## Nb₄Si₉P₁₀Te₃ (P4₂/mmc)
ML-r2SCAN+rVV10 results
states at Fermi level: 0.207 per eV per atom

## Hg₂Pt₂SnBa (P3̄m1)
ML-r2SCAN meta-GGA results
states at Fermi level: 0.459 per eV per atom

## Ca₂Fe₂GeZn (P4mm)
ML-r2SCAN meta-GGA results
states at Fermi level: 0.298 per eV per atom

## ReMgB₄ (I4/mcm)
ML-r2SCAN meta-GGA results
states at Fermi level: 0.330 per eV per atom

## Au₃Y₈S₄Ge (R3̄m)
ML-r2SCAN+rVV10 results
states at Fermi level: 0.554 per eV per atom

## Mg2Sc3Ti3B7 (Amm2)
ML-r2SCAN meta-GGA results
states at Fermi level: 0.415 per eV per atom

## Ga₄Mg₄Ru (I4/mmm)
ML-r2SCAN meta-GGA results
states at Fermi level: 0.370 per eV per atom

## SnP₅ (P3m1)
ML-r2SCAN meta-GGA results
states at Fermi level: 0.210 per eV per atom